Output of a DFT surrogate for real and hypothetical materials (not calculations):

iron chromium bromide FeCrBr6 (space group R-3) by ML-r²SCAN+U -> universal elastic anisotropy index 1.25
yttrium molybdenum aluminum germanide Y2MoAl4Ge3 (space group P-4m2) by ML-r2SCAN -> ε″ (interband, 0.5 eV) 47
nickel indium antimonide Ni9InSb2 (space group P4/mmm) by ML-r2SCAN -> universal elastic anisotropy index 0.178
Mg-Al-Sn compound Mg4AlSn3 (space group P2_1/c) by ML-r2SCAN -> lowest plasma frequency ω_p 3.85 eV
calcium indium rhodium oxide Ca2InRhO6 (space group P2_1/c) by ML-r2SCAN -> vibrational free energy F_vib at T = 298 K 32 meV per atom
As1 Cd2 P3 Si2 (space group C2), at 300 kelvin by ML-r²SCAN+rVV10 -> lattice thermal conductivity (k_L) 10.3 W m⁻¹ K⁻¹
C4H20CoN4O18V6 (space group P-1) by ML-r²SCAN+U+rVV10 -> predicted E_g^dir 1.81 eV
As1 Gd2 Ni1 O6 (space group P4/nmm) by ML-r²SCAN+rVV10 -> ZPE 61.1 meV per atom